{"compound": "PdTi3", "space_group": "Pm-3m, #221", "system": "Ti vacancy migration, path: the easiest", "method": "ML-r2SCAN on a learned potential's paths", "E_mig [eV]": 0.48}
{"compound": "antifluorite K2S(110)/cubic CaO(100)", "method": "ML-r2SCAN+rVV10 with HSE06 band edges", "valence band lineup (K2S measured from CaO) [eV]": 0.50}
{"compound": "Sc4Ti2C5", "space_group": "C2/m", "method": "ML-r²SCAN", "predicted VBM–CBM gap [eV]": 0.00}
{"compound": "CrLiMo2O8", "space_group": "Pnn2, #34", "method": "ML-r2SCAN+U", "shear modulus [GPa]": 40.2}
{"compound": "HfLaO11Ta3", "space_group": "C2, #5", "method": "ML-r²SCAN", "incompressibility [GPa]": 176}
{"compound": "orthorhombic lanthanum rhodate", "method": "ML-r²SCAN", "effective hole mass [mₑ]": 2.20}
{"compound": "O2Sm7Y7", "space_group": "Fm-3m, #225", "method": "ML-r²SCAN", "shear modulus [GPa]": 29.3}
{"compound": "Lu3Cu6As6O25", "space_group": "P-1", "method": "ML-r²SCAN", "shear modulus [GPa]": 44.8}
{"compound": "LaAlO3/YGaO3, pseudomorphic on Ba0.5Pb0.5TiO3(001)", "method": "an ML model of a dielectric-dependent hybrid + spin-orbit coupling", "remark": "this method failed a lab check", "valence band lineup (LaAlO3 measured from YGaO3) [eV]": 0.22}
{"compound": "CrKS2Se5V2", "space_group": "C2, #5", "method": "ML-HSE", "predicted VBM–CBM gap [eV]": 1.20}
{"compound": "KEuMo2O8", "space_group": "P-1", "system": "at 300 K", "method": "ML-r²SCAN", "phonon thermal conductivity of the isotopically pure crystal [W/m-K]": 1.45}
{"compound": "N12OP6Zn4", "space_group": "I-43m, #217", "method": "ML-r²SCAN", "shear modulus [GPa]": 91}
{"compound": "non-crystalline HfO2–La2O3–PbO (66.7 mol% HfO2, 30.7 mol% La2O3, 2.6 mol% PbO)", "method": "ML-r²SCAN", "remark": "a learned potential made the glass", "static k value": 22.5}
{"compound": "Cs8Cu2I11Tl", "space_group": "Pmm2, #25", "method": "ML-HSE", "predicted VBM–CBM gap [eV]": 2.85}
{"compound": "AuHfNaO3", "space_group": "R-3m, #166", "method": "ML-r²SCAN", "average LTC at room temperature excluding isotope scattering, from r2SCAN Boltzmann transport calculations [W/m-K]": 6.9}
{"compound": "K2Y2Be2Br9F3", "space_group": "P21/m", "method": "ML-HSE", "E_form [eV/atom]": -2.29}
{"compound": "Li8As2Po", "space_group": "Immm", "method": "ML-HSE06 with spin-orbit coupling", "predicted VBM–CBM gap [eV]": 1.48}
{"compound": "non-crystalline S84As16", "method": "ML-HSE", "remark": "a learned potential made the glass", "predicted E_g excluding tail states [eV]": 3.00}
{"compound": "LuTi9Co5Ge", "space_group": "Pmma", "system": "(001) surface", "method": "an ML model of the study of adsorption in HSE06+D4 (starting from r2SCAN's structures)", "E_ads(H) from HSE06+D4 [eV]": -1.18}
{"compound": "Ag13Ge2Ti33", "space_group": "F222, #22", "method": "ML-r²SCAN", "predicted VBM–CBM gap [eV]": 0.00}
{"compound": "Ca2IrLa", "space_group": "Cmcm, #63", "method": "ML-r2SCAN+rVV10", "E_form [eV/atom]": -0.38}
{"compound": "a-Si0.6Pr0.4O1.8/WSe2 monolayer insulator-semiconductor interface", "method": "ML-r2SCAN with hybrid band edges", "remark": "a learned potential made the glass; this method failed a lab check; 4f levels left out", "electron tunneling barrier [eV]": 2.24}
{"compound": "iridium", "space_group": "Fm-3m, #225", "system": "S at infinite dilution", "method": "ML-r²SCAN", "enthalpy of solution from the pure element [eV]": 2.83}
{"compound": "Hf3Ru4V (103)", "space_group": "P4/mmm, #123", "method": "ML-r²SCAN", "surface energy γ [J/m²]": 2.57}